Approximate values: calculated results with some random noise added.

If approximate r²SCAN+rVV10 with HSE06 band edges is used for tetragonal CoSn2(110) deposited on tetragonal BiOF(001) (remark: this method failed a lab check: a barrier's change between two metals on one substrate), the resulting electron barrier is 0.47 eV.
This section concerns ZrRh3 on Ge(001) (remark: this method failed its lab check), whose electron barrier in approximate r²SCAN with HSE06 band edges is about 0.71 eV.
Evaluating the electron barrier for the a-Sc0.7Nb0.3O1.8–GaN interface (remark: a learned potential made the glass; this method failed a lab check: barrier for electrons) with approximate r²SCAN with hybrid band edges gives 1.25 eV.
The approximate r²SCAN with HSE06 band edges prediction for the electron barrier of Si(110) with a Fe3Si overlayer, with Ga segregated at the interface (remark: this method failed its lab check) is 0.66 eV.
When monolayer MoSi2N4 on Ni(100) (remark: this method failed a lab check: a barrier's change between two contacts, against spectra) is treated with approximate r²SCAN+rVV10 with HSE06 band edges, the electron barrier is about -0.31 eV.
For the electron barrier for monolayer phosphorene on Au(110) (remark: this method failed a lab check: a barrier's change between two contacts, against spectra), the approximate r²SCAN+rVV10 with HSE06 band edges value is about 0.2 eV.
Density functional theory with approximate r²SCAN with HSE06 band edges puts the electron barrier for 3C-SiC(110) with a NbPd3 overlayer (remark: this method failed its lab check) at 1.07 eV.
The entry for ZrVSi on AlGaN2(000-1) (remark: this method failed its lab check) records the approximate r²SCAN with HSE06 band edges electron barrier as 2.0 eV.
The approximate r²SCAN+rVV10 with HSE06 band edges data give the electron barrier for hexagonal ZrTe(11-20) deposited on rhombohedral Bi2Te3(0001) (remark: this method failed a lab check: a barrier's change between two metals on one substrate) as about -0.92 eV.
